Surrogate-model predictions

crystal & space group & system & theory & remark & result \\
\hline
wurtzite GaN & P63mc & O on N's site next to W on Ga's site & estimated HSE & - & pair binding energy (O$_{\mathrm{N}}^{+1}$ + W$_{\mathrm{Ga}}^{0}$ + e⁻ → (O$_{\mathrm{N}}$–W$_{\mathrm{Ga}}$)$^{0}$, energy cost of separating the pair) 0.61 eV \\
2H-AlN & - & antimony substitutional on aluminum next to a sulfur substitutional on nitrogen (Sb$_{\mathrm{Al}}$–S$_{\mathrm{N}}$) & ML-predicted HSE & shallow levels aren't counted & (−1/0) defect level above the top of the valence band 4.8 eV \\
anatase TiO$_{2}$ & - & potassium interstitial next to the fluorine interstitial (K$_{\mathrm{i}}$–F$_{\mathrm{i}}$) & ML-HSE & - & pair binding energy (F$_{\mathrm{i}}^{0}$ + K$_{\mathrm{i}}^{+1}$ → (F$_{\mathrm{i}}$–K$_{\mathrm{i}}$)$^{+1}$, energy cost of separating the pair) 0.22 eV \\
Cu$_{2}$O & Pn$\bar{3}$m & titanium substitutional on copper next to a sodium substitutional on copper (Ti$_{\mathrm{Cu}}$–Na$_{\mathrm{Cu}}$) & ML-HSE & shallow levels aren't counted & (0/+1) defect level above the top of the valence band 1.85 eV \\
wurtzite ZnO & P6$_{3}$mc & migration of the nickel interstitial, singly positive & ML-r²SCAN & - & migration barrier 0.47 eV \\
4H-SiC & - & selenium substitutional on silicon next to a gallium substitutional on silicon (Se$_{\mathrm{Si}}$–Ga$_{\mathrm{Si}}$) & ML-estimated HSE & - & pair binding energy (Ga$_{\mathrm{Si}}^{-1}$ + Se$_{\mathrm{Si}}^{+1}$ → (Ga$_{\mathrm{Si}}$–Se$_{\mathrm{Si}}$)$^{0}$, energy cost of separating the pair) 0.56 eV \\
diamond cubic Si & - & copper interstitial next to a substitutional sulfur dopant (Cu$_{\mathrm{i}}$–S$_{\mathrm{Si}}$) & ML-predicted HSE & - & pair binding energy (Fermi energy at the valence band edge, energy cost of separating the pair) -0.5 eV \\
m-ZrO$_{2}$ & - & manganese interstitial next to an aluminum substitutional on zirconium (Mn$_{\mathrm{i}}$–Al$_{\mathrm{Zr}}$) & ML-predicted HSE & - & pair binding energy (Fermi energy at mid-gap, energy cost of separating the pair) 1.42 eV \\
rhombohedral LaAlO$_{3}$ & - & strontium substitutional on aluminum next to a silicon substitutional on lanthanum (Sr$_{\mathrm{Al}}$–Si$_{\mathrm{La}}$) & estimated HSE & shallow levels aren't counted & (0/+1) defect level above the top of the valence band 0.89 eV \\
α-quartz GeO$_{2}$ & P3$_{1}$21 & lanthanum substitutional on germanium next to a chlorine substitutional on oxygen (La$_{\mathrm{Ge}}$–Cl$_{\mathrm{O}}$) & ML-HSE & - & pair binding energy (Cl$_{\mathrm{O}}^{+1}$ + La$_{\mathrm{Ge}}^{+2}$ → (Cl$_{\mathrm{O}}$–La$_{\mathrm{Ge}}$)$^{+3}$, energy cost of separating the pair) 0.28 eV \\
zinc-blende GaP & F-43m & As on Ga's site next to Cl on P's site & ML-predicted HSE & shallow levels aren't counted & (0/+1) defect level above the top of the valence band 1.56 eV \\
zinc-blende GaAs & F-43m & As on Ga's site next to Sn on Ga's site & ML-estimated HSE & - & pair binding energy (neutral defects, energy cost of separating the pair) 0.11 eV \\